Machine-learning estimates, not calculations

With ML-HSE06, we obtain for P on Ga's site next to W on Ga's site in β-Ga2O3 (remark: shallow levels aren't counted) a ε(+5/+4) referenced to the valence band edge of 1.24 eV.

With surrogate HSE06, we obtain for the Cr_C-Ni_i pair in 4H-SiC a binding energy (positive if they attract) (Cr_C(0) + Ni_i(0) → Cr_C–Ni_i(0)) of 0.74 eV.

Calculations on the first-neighbour pair formed by the O vacancy and interstitial C in α-SnO in P4/nmm with ML-estimated HSE06 yield a binding energy in the neutral charge state of 1.43 eV.

With ML-predicted HSE06, we obtain for interstitial Co next to interstitial O in m-HfO2 a binding energy (positive if they attract) (Co_i(+1) + O_i(-2) → Co_i–O_i(-1)) of 0.86 eV.

With ML-estimated HSE06, we obtain for a complex of O replacing an As atom and a Li_i interstitial in zinc-blende GaAs (remark: shallow levels aren't counted) a position of the +2/0 level above the VBM of 0.46 eV.

Calculations on Se_O + V_O complex in charge state +2 in Al2O3 (corundum) with estimated HSE06 yield a hopping barrier for long-range diffusion of 2.67 eV.

With surrogate HSE06, we obtain for the 1NN complex of Mg substituting for Zr with Zr at a site normally held by O in HfZrO4 in Pc (an ordered alloy) a pair binding energy at total charge -2 of 0.64 eV.

Calculations on the nearest-neighbour pair of Ga on the O sublattice and one As atom in place of a host Zr atom in monoclinic ZrO2 in P21/c with surrogate HSE06 (remark: shallow levels aren't counted) yield a E(-4/-5) − E_VBM of 5.16 eV.

With ML-estimated HSE06, we obtain for a Ni_i interstitial beside substitutional Pt on the Si sublattice in silicon (remark: shallow levels aren't counted) a position of the 0/-1 level above the VBM of 0.82 eV.

Calculations on the Mo_Ga-V_Ga complex in wurtzite GaN with ML-HSE06 (remark: shallow levels aren't counted) yield an energy of the 0/-1 transition above the valence band top of 2.04 eV.

With ML-estimated HSE06, we obtain for interstitially diffusing Pd with charge +1 in wurtzite AlN a kinetic barrier to long-range diffusion of 1 eV.

Calculations on Sc on Si's site next to Sn on Si's site in quartz (SiO2) in P3221 with ML-HSE06 yield a pair binding energy (Sc_Si(+1) + Sn_Si(0) → Sc_Si–Sn_Si(+1)) of 0.39 eV.